Task: estimate the ML-r²SCAN result for Sc15As4P8Se3 (space group #71).
Answer: C_abs/V of a small sphere in water (400–700 nm) 11.4 μm²/μm³

Task: estimate the ML-r²SCAN result for HoAu10Zn2 (space group Fmmm).
Answer: C_abs/V of a small sphere in water (400–700 nm) 23.7 μm²/μm³

Q: What does ML-r²SCAN give for Pt4Ba2Si (space group #11)?
A: The C_abs/V of a small sphere in water (400–700 nm) is 17.1 μm²/μm³.

Q: What does ML-r²SCAN give for Ga4AgOsY2 (space group #166)?
A: The C_abs/V of a small sphere in water (400–700 nm) is 14.9 μm²/μm³.

Task: estimate the ML-r²SCAN result for In8Sr (space group #139).
Answer: C_abs/V of a small sphere in water (400–700 nm) 5.97 μm²/μm³

Q: What does ML-r²SCAN give for W4Ag8Ba (space group #139)?
A: The C_abs/V of a small sphere in water (400–700 nm) is 16.4 μm²/μm³.

Q: What does ML-r2SCAN+rVV10 give for VY4SbTe2 (space group #10)?
A: The C_abs/V of a small sphere in water (400–700 nm) is 12.3 μm²/μm³.

Task: estimate the ML-r²SCAN result for W3Ni8Pb (space group #156).
Answer: C_abs/V of a small sphere in water (400–700 nm) 10.5 μm²/μm³

Q: What does ML-r²SCAN give for In10Si3Sn4Sb6As2 (space group Immm)?
A: The C_abs/V of a small sphere in water (400–700 nm) is 9.7 μm²/μm³.

Task: estimate the ML-r2SCAN+rVV10 result for F2Au4BiSn3 (space group P-4m2).
Answer: C_abs/V of a small sphere in water (400–700 nm) 16.8 μm²/μm³

Task: estimate the ML-r²SCAN result for Ti6B10Os3Ru2 (space group #131).
Answer: C_abs/V of a small sphere in water (400–700 nm) 10.8 μm²/μm³

Q: What does ML-r²SCAN give for Pt3Rh2 (space group #166)?
A: The C_abs/V of a small sphere in water (400–700 nm) is 8.59 μm²/μm³.

Task: estimate the ML-r²SCAN result for Rh9Ga3VAlMn37 (space group #6).
Answer: C_abs/V of a small sphere in water (400–700 nm) 12.2 μm²/μm³

Task: estimate the ML-r²SCAN result for Hf3Zr3Al2In2Ga2 (space group C2/c).
Answer: C_abs/V of a small sphere in water (400–700 nm) 14.4 μm²/μm³

Task: estimate the ML-r²SCAN result for SnIn5Ni6 (space group #65).
Answer: C_abs/V of a small sphere in water (400–700 nm) 19.4 μm²/μm³

Q: What does ML-r2SCAN+rVV10 give for Y4GeInSe2 (space group Fm-3m)?
A: The C_abs/V of a small sphere in water (400–700 nm) is 18.7 μm²/μm³.